* AcInO3 (actinium indium oxide) [Pnma, #62]: ML-HSE06 high-frequency dielectric constant ε∞ 4.17
* Mg2PdPtSn2Y4 [Pmmn, #59]: ML-r2SCAN estimated band gap 0.00 eV
* AgNd3Se7Si [P6_3, #173], T = 300 K: ML-r2SCAN isotopically pure lattice thermal conductivity 1.49 W/(m·K)
* CuInO2 [R-3m], at 300 K: ML-r2SCAN isotopically pure lattice thermal conductivity 30.7 W/(m·K)
* MoNi3 in contact with 4H-SiC (000-1): ML-r2SCAN with HSE06 band edges (remark: this method failed a lab check) φBn 1.38 eV
* Lu2Mo [C2/m]: ML-r2SCAN E_f 0.04 eV/atom
* BaGe6O22Y6 [Fd-3m, #227], yttrium vacancy hopping, ion charge: 3, path: the easiest: ML-HSE06 on a learned potential's paths migration energy barrier 2.87 eV
* Rb2SnTeS2 [C2/m]: ML-HSE06 estimated band gap 2.51 eV
* amorphous Ga13Ge3Se84: ML-r2SCAN+D3 (remark: a learned potential made the glass) energy of formation (E_form) -0.13 eV/atom
* Ba2CdMgO3Se [C2/c, #15], indium at the cadmium position, at the allowed chemical potentials that minimize its formation energy: ML-r2SCAN with HSE06 band edges (remark: further charges may be stable) midgap formation energy 0.00 eV
* ZnAl2O4 (001)–Bi (0001) interface: ML-r2SCAN+rVV10 (remark: this method failed a lab check) ideal work of separation 0.36 J/m^2
* trigonal BaZnO2 (10-10)/trigonal CaMg2As2 (10-11) heterostructure: ML-r2SCAN+rVV10 with HSE06 band edges barrier height for holes going from the film to the substrate -2.35 eV
* Ta2CrFe6 intermetallic [P-6m2, #187]: ML-r2SCAN bulk elastic modulus 177 GPa
* Ca6Cd2O (calcium cadmium oxide) [C2/m, #12], (100) surface: ML-r2SCAN+rVV10 surface formation energy 0.65 J/m^2
* In0.25Al0.5625Ga0.1875As0.3125Sb0.6875/In0.875Ga0.125As0.5Sb0.5 heterostructure, pseudomorphic on In0.5625Al0.4375As(001): ML-HSE06 with spin–orbit coupling (remark: this method failed a lab check) barrier height for holes going from the first layer to the second layer -0.23 eV
* Ba2InAsO [P21/m]: ML-r2SCAN r2SCAN-calculated ε_inf 8.9